BaTi3PO9 (P21/c), O_{i}
functional: ML-r²SCAN with HSE06 band edges
remark: further charges may be stable
(0/-1) CTL above the VBM: 1.2 eV

BaGa2Si2O8 (C2/c), Ta_{Ga}
functional: ML-HSE06
remark: further charges may be stable
(0/-1) CTL above the VBM: 5.7 eV